Predictions of a model fitted to DFT (not first-principles results)

When the junction between Al0.125In0.875As and InP grown on AlP0.3125Sb0.6875(001) is calculated with ML-HSE06 + spin-orbit coupling (remark: this method failed a lab check), the conduction band step from In0.875Al0.125As to InP is 0.30 eV.
When the junction between Ga0.9375Al0.0625N and Al0.8125In0.1875N grown on Al0.1875Ga0.8125N(0001) is calculated with ML-HSE06 + spin-orbit coupling (remark: this method failed a lab check), the conduction band step from Al0.0625Ga0.9375N to In0.1875Al0.8125N is 0.23 eV.
When the junction between AlSb and InSb0.375P0.625 grown on GaSb(001) is calculated with ML-HSE06 + spin-orbit coupling (remark: this method failed a lab check), the conduction band step from AlSb to InP0.625Sb0.375 is -0.98 eV.
We ran ML-HSE06 + spin-orbit coupling on In0.5Ga0.5As0.9375Sb0.0625/Zn0.375Cd0.25Mg0.375Se0.9375Te0.0625 on GaSb(001) (remark: this method failed a lab check) and found that its conduction band step from In0.5Ga0.5As0.9375Sb0.0625 to Zn0.375Cd0.25Mg0.375Se0.9375Te0.0625 is 0.76 eV.
When the junction between Ga0.375In0.625As and In0.375Al0.3125Ga0.3125As grown on In0.25Al0.75As(001) is calculated with ML-HSE06 + spin-orbit coupling (remark: this method failed a lab check), the conduction band step from In0.625Ga0.375As to In0.375Al0.3125Ga0.3125As is 0.44 eV.
We ran ML-HSE06 + spin-orbit coupling on the junction between Ga0.5In0.5P and AlP grown on In0.125Ga0.875As(001) (remark: this method failed a lab check) and found that its conduction band step from In0.5Ga0.5P to AlP is -0.43 eV.
When the junction between Ga0.5625Al0.4375As and AlAs grown on Ge(110) is calculated with ML-HSE06 + spin-orbit coupling (remark: this method failed a lab check), the conduction band step from Al0.4375Ga0.5625As to AlAs is -0.27 eV.
We ran ML-HSE06 + spin-orbit coupling on the junction between Ga0.75In0.25Sb and In0.4375Ga0.5625As0.25Sb0.75 grown on GaSb(001) (remark: this method failed a lab check) and found that its conduction band step from In0.25Ga0.75Sb to In0.4375Ga0.5625As0.25Sb0.75 is -0.26 eV.
When In0.25Ga0.75Sb/In0.25Al0.625Ga0.125Sb on In0.25Al0.75Sb(001) is calculated with ML-HSE06 + spin-orbit coupling (remark: this method failed a lab check), the conduction band step from In0.25Ga0.75Sb to In0.25Al0.625Ga0.125Sb is 0.71 eV.
When InAs0.0625Sb0.9375/In0.875Al0.125Sb on Cd0.3125Mg0.6875S0.1875Te0.8125(001) is calculated with ML-HSE06 + spin-orbit coupling (remark: this method failed a lab check), the conduction band step from InAs0.0625Sb0.9375 to In0.875Al0.125Sb is 0.24 eV.
We ran ML-HSE06 + spin-orbit coupling on AlAs0.75Sb0.25/InAs0.75P0.25 on In0.8125Al0.1875As(001) (remark: this method failed a lab check) and found that its conduction band step from AlAs0.75Sb0.25 to InAs0.75P0.25 is -0.77 eV.
When Ge0.9375Sn0.0625/InP on InP(001) is calculated with ML-HSE06 + spin-orbit coupling (remark: this method failed a lab check), the conduction band step from Ge0.9375Sn0.0625 to InP is 0.26 eV.
When the junction between AlSb0.5As0.5 and In0.8125Al0.1875As0.6875P0.3125 grown on InAs(110) is calculated with ML-HSE06 + spin-orbit coupling (remark: this method failed a lab check), the conduction band step from AlAs0.5Sb0.5 to In0.8125Al0.1875As0.6875P0.3125 is -0.91 eV.
We ran ML-HSE06 + spin-orbit coupling on the junction between AlAs and In0.25Al0.375Ga0.375As grown on InP(001) (remark: this method failed a lab check) and found that its conduction band step from AlAs to In0.25Al0.375Ga0.375As is -0.16 eV.
We ran ML-HSE06 + spin-orbit coupling on the junction between GaP0.5As0.5 and Al0.5Ga0.5As0.8125Sb0.1875 grown on GaAs(001) (remark: this method failed a lab check) and found that its conduction band step from GaAs0.5P0.5 to Al0.5Ga0.5As0.8125Sb0.1875 is 0.03 eV.
We ran ML-HSE06 + spin-orbit coupling on the junction between In0.25Ga0.75As0.1875Sb0.8125 and Hg0.4375Zn0.125Mg0.4375Se grown on InP(110) (remark: this method failed a lab check) and found that its conduction band step from In0.25Ga0.75As0.1875Sb0.8125 to Hg0.4375Zn0.125Mg0.4375Se is -0.52 eV.
We ran ML-HSE06 + spin-orbit coupling on the junction between ZnTe0.0625Se0.9375 and Al0.5Ga0.5As0.6875Sb0.3125 grown on Ge(110) (remark: this method failed a lab check) and found that its conduction band step from ZnSe0.9375Te0.0625 to Al0.5Ga0.5As0.6875Sb0.3125 is 0.19 eV.
We ran ML-HSE06 + spin-orbit coupling on the junction between Al0.6875Ga0.3125As0.375Sb0.625 and Al0.5625Ga0.4375As0.4375Sb0.5625 grown on InSb(001) (remark: this method failed a lab check) and found that its conduction band step from Al0.6875Ga0.3125As0.375Sb0.625 to Al0.5625Ga0.4375As0.4375Sb0.5625 is -0.12 eV.
When the junction between GaSb0.6875As0.3125 and Ga0.25In0.75P grown on ZnSe(001) is calculated with ML-HSE06 + spin-orbit coupling (remark: this method failed a lab check), the conduction band step from GaAs0.3125Sb0.6875 to In0.75Ga0.25P is -0.23 eV.
We ran ML-HSE06 + spin-orbit coupling on In0.1875Al0.125Ga0.6875As/InAs on InP(001) (remark: this method failed a lab check) and found that its conduction band step from In0.1875Al0.125Ga0.6875As to InAs is -0.40 eV.
We ran ML-HSE06 + spin-orbit coupling on the junction between Zn0.875Cd0.125Se0.0625Te0.9375 and Mg0.4375Zn0.5625Te grown on AlP0.125Sb0.875(110) (remark: this method failed a lab check) and found that its conduction band step from Zn0.875Cd0.125Se0.0625Te0.9375 to Zn0.5625Mg0.4375Te is 0.31 eV.
We ran ML-HSE06 + spin-orbit coupling on the junction between InAs and AlSb0.9375As0.0625 grown on Al0.3125Ga0.6875Sb(001) (remark: this method failed a lab check) and found that its conduction band step from InAs to AlAs0.0625Sb0.9375 is 1.41 eV.
When the junction between GaAs and AlSb grown on GaSb(001) is calculated with ML-HSE06 + spin-orbit coupling (remark: this method failed a lab check), the conduction band step from GaAs to AlSb is 1.21 eV.
We ran ML-HSE06 + spin-orbit coupling on the junction between In0.375Al0.625As0.75Sb0.25 and Al0.375In0.625As grown on InP(001) (remark: this method failed a lab check) and found that its conduction band step from In0.375Al0.625As0.75Sb0.25 to In0.625Al0.375As is -0.40 eV.